Surrogate-model predictions

HgCdTe₂(100) [zincblende (110)] grown on NdPO₄(001); estimated r²SCAN+rVV10; work of interfacial separation 0.42 J/m²
Cu(111) grown on Ir₂Si(010); estimated r²SCAN+rVV10; work of interfacial separation 3.74 J/m²
Pt(110) grown on BeSe(100); estimated r²SCAN+rVV10 (remark: this method failed a lab check: work of separation); work of interfacial separation 2.27 J/m²
Re(0001) grown on cubic C(110); estimated r²SCAN+rVV10 (remark: this method failed a lab check: work of separation); work of interfacial separation 5.19 J/m²
Be(0001) on AlF3(11−20) (rhombohedral trifluoride structure); estimated r²SCAN+rVV10 (remark: this method failed a lab check: a work of adhesion's change between two substrates); work of separation (WoS) 0.18 J/m²
CrCl₃(0001) grown on Mg₂NF(001); estimated r²SCAN+rVV10; work of interfacial separation 0.33 J/m²
SbI₃(0001) grown on UO₂F₂(0001); estimated r²SCAN+rVV10; work of interfacial separation 0.2 J/m²
R-3m Sb(0001) on P-62m Pd2Si(11-21); estimated r²SCAN+rVV10; work of interfacial separation 1.04 J/m²
BeS(110) grown on rhombohedral GeTe(112̄0); estimated r²SCAN+rVV10; work of interfacial separation 0.3 J/m²
HoHg(100) grown on Ru(101̄1); estimated r²SCAN+rVV10; work of interfacial separation 4.02 J/m²
I41/amd TbAsO4(110) on I4/mcm CsN3(101); estimated r²SCAN+rVV10; work of interfacial separation 0.76 J/m²
TaTe₄(100) grown on TiO₂(110) [P4₂/mnm]; estimated r²SCAN+rVV10 (remark: this method failed a lab check: work of separation); work of interfacial separation 0.37 J/m²
RhSi(110) grown on HfN(100); estimated r²SCAN+rVV10; work of interfacial separation 2.37 J/m²
Zr₅Te₄(100) grown on HfMo₂(110); estimated r²SCAN+rVV10; work of interfacial separation 2.11 J/m²
InTaO₄(110) grown on trigonal SiO₂(101̄0); estimated r²SCAN+rVV10; work of interfacial separation 2.55 J/m²
VH₂(111) grown on 4H SiC(0001)B; estimated r²SCAN+rVV10 (remark: this method failed a lab check: work of separation); work of interfacial separation 3.53 J/m²
LiF(100) grown on PdS(001); estimated r²SCAN+rVV10; work of interfacial separation 0.35 J/m²
Immm Na2PtO2(001) on P-3m1 CaCd2Sb2(0001); estimated r²SCAN+rVV10; work of interfacial separation 0.61 J/m²
YPt₃(100) grown on Co₂MnSi(110); estimated r²SCAN+rVV10; work of interfacial separation 4.02 J/m²
Li₃N(101̄0) grown on tetragonal HfO₂(101); estimated r²SCAN+rVV10; work of interfacial separation 0.83 J/m²
P63/mmc Ti(0001) on P63/mmc Dy(10-10); estimated r²SCAN+rVV10; work of interfacial separation 2.82 J/m²
Fm-3m La(100) on Pnma SrTa2O6(100); estimated r²SCAN+rVV10 (remark: this method failed a lab check: work of separation); work of interfacial separation 1.59 J/m²
P63/mmc Nb4AlC3(0001) on Fm-3m Ir(100); estimated r²SCAN+rVV10; work of interfacial separation 6.66 J/m²
Im-3m Nb(100) on I4/mcm Mo5Si3(100); estimated r²SCAN+rVV10; work of interfacial separation 4.67 J/m²